Within ML-r²SCAN+rVV10, amorphous MgO–Ta₂O₅–ZnO (52.5 mol% MgO, 25 mol% Ta₂O₅, 22.5 mol% ZnO) (remark: a learned potential made the glass) is found to have a density (d) of 6.32 g cm⁻³.
amorphous Co₆₄Sc₁₀B₂₆ (at.%) was studied in ML-DFT (r2SCAN) (remark: a learned potential made the glass), where its density (d) equals 7.22 g cm⁻³.
amorphous K₂O–SiO₂ (33.3 mol% K₂O, 66.7 mol% SiO₂) was studied in ML-r²SCAN+rVV10 (remark: a learned potential made the glass), where its density (d) equals 2.40 g cm⁻³.
Within ML-r²SCAN+rVV10, amorphous Si₅₃As₂₀Sb₂₁Se₆ (at.%) (remark: a learned potential made the glass) is found to have a density (d) of 4.14 g cm⁻³.
Within ML-DFT (r2SCAN), amorphous Ta₅₇Co₁₅P₂₈ (at.%) (remark: a learned potential made the glass) is found to have a density (d) of 13.19 g cm⁻³.
Within ML-r²SCAN+rVV10, amorphous Al₂O₃–ZrO₂–SiO₂–HfO₂ (39.9 mol% Al₂O₃, 29.4 mol% ZrO₂, 19.6 mol% SiO₂, 11.2 mol% HfO₂) (remark: a learned potential made the glass) is found to have a density (d) of 4.21 g cm⁻³.
amorphous Zr₆₃Ta₃₂Si₅ (at.%) was studied in ML-DFT (r2SCAN) (remark: a learned potential made the glass), where its density (d) equals 9.15 g cm⁻³.
amorphous Y₄₃Sb₅₂Se₅ (at.%) was studied in ML-r²SCAN+rVV10 (remark: a learned potential made the glass), where its density (d) equals 5.76 g cm⁻³.
amorphous La₀.₅₉Si₀.₂₄Hf₀.₁₇O₀.₅₄N₀.₇₈ was studied in ML-r²SCAN+rVV10 (remark: a learned potential made the glass), where its density (d) equals 6.32 g cm⁻³.
Within ML-DFT (r2SCAN), amorphous Zr₅₈W₂₂Hf₂₀ (at.%) (remark: a learned potential made the glass) is found to have a density (d) of 10.15 g cm⁻³.
Within ML-DFT (r2SCAN), amorphous Ni₅₀Ti₂₂Al₁₈Fe₁₀ (at.%) (remark: a learned potential made the glass) is found to have a density (d) of 6.66 g cm⁻³.
amorphous Fe49Co29Si15P7 was studied in ML-DFT (r2SCAN) (remark: a learned potential made the glass), where its density (d) equals 7.33 g cm⁻³.
amorphous Si60Mo40 oxynitride with 65% N was studied in ML-r²SCAN+rVV10 (remark: a learned potential made the glass), where its density (d) equals 4.18 g cm⁻³.
amorphous C43W57 was studied in ML-r²SCAN+rVV10 (remark: a learned potential made the glass), where its density (d) equals 14.72 g cm⁻³.
Within ML-DFT (r2SCAN), amorphous Ta₈Fe₅Si₈₁B₆ (at.%) (remark: a learned potential made the glass) is found to have a density (d) of 4.90 g cm⁻³.
amorphous Si63Fe37 oxide was studied in ML-r²SCAN+rVV10 (remark: a learned potential made the glass), where its density (d) equals 2.90 g cm⁻³.
amorphous Si37Sr27Se36 was studied in ML-r²SCAN+rVV10 (remark: a learned potential made the glass), where its density (d) equals 3.79 g cm⁻³.
Within ML-r²SCAN+rVV10, amorphous W58La42 oxide (remark: a learned potential made the glass) is found to have a density (d) of 6.24 g cm⁻³.
amorphous SiO₂–GeO₂–Nb₂O₅ (50 mol% SiO₂, 36.4 mol% GeO₂, 13.6 mol% Nb₂O₅) was studied in ML-r²SCAN+rVV10 (remark: a learned potential made the glass), where its density (d) equals 3.12 g cm⁻³.
Within ML-r²SCAN+rVV10, amorphous N50Al37P13 oxide (remark: a learned potential made the glass) is found to have a density (d) of 3.05 g cm⁻³.
Within ML-r²SCAN+rVV10, amorphous Hf₀.₆₅Ta₀.₁₉Sc₀.₁₆O₀.₈₁N₀.₈₁ (remark: a learned potential made the glass) is found to have a density (d) of 9.10 g cm⁻³.
Within ML-r²SCAN+rVV10, amorphous SiO₂–La₂O₃–Al₂O₃ (56.1 mol% SiO₂, 25.9 mol% La₂O₃, 18 mol% Al₂O₃) (remark: a learned potential made the glass) is found to have a density (d) of 4.21 g cm⁻³.
amorphous Al₂O₃–MgO–HfO₂–Ta₂O₅ (49.6 mol% Al₂O₃, 25.2 mol% MgO, 17.3 mol% HfO₂, 7.9 mol% Ta₂O₅) was studied in ML-r²SCAN+rVV10 (remark: a learned potential made the glass), where its density (d) equals 4.80 g cm⁻³.
amorphous SnO₂-In₂O₃-Ga₂O₃ (molar ratio 64.9:29.7:5.4) was studied in ML-r²SCAN+rVV10 (remark: a learned potential made the glass), where its density (d) equals 6.64 g cm⁻³.